Within ML-DFT-r2SCAN, the (111) surface of Zr4NbGe3 (I4/mcm) is found to have a workfunction of 3.9 eV.
A (101̄) slab of GdZr₂TlCu₄Sn₄ (#5) was studied in ML-DFT-r2SCAN, where its workfunction equals 4.0 eV.
Within ML-DFT-r2SCAN, a (105) slab of Y₆Zn₂Sb (#71) is found to have a workfunction of 3.4 eV.
Within ML-DFT-r2SCAN, the (331) surface of LiRhAl2 (Fm-3m) is found to have a workfunction of 3.9 eV.
A (103) slab of SrLaB₁₂ (#123) was studied in ML-DFT-r2SCAN, where its workfunction equals 4.0 eV.
A (010) slab of CuPt (#63) was studied in ML-RPBE, where its workfunction equals 5.1 eV.
Within ML-DFT-r2SCAN, a (201) slab of N₈Cu₃ (#51) is found to have a workfunction of 4.6 eV.
Within ML-DFT-PBEsol, a (0001) slab of KTi₃N₄ (#166) is found to have a workfunction of 2.5 eV.
A (041) slab of Ta₄Al₂N (#55) was studied in ML-DFT-r2SCAN, where its workfunction equals 4.1 eV.
The (001) surface of YTaCo2 (P4/mmm) was studied in ML-DFT-r2SCAN, where its workfunction equals 2.5 eV.
Within ML-DFT-r2SCAN, the (001) surface of Sc2ZrN3 (Immm) is found to have a workfunction of 2.0 eV.
The (001) surface of ZrRhBi (Pnma) was studied in ML-r2SCAN+rVV10, where its workfunction equals 4.0 eV.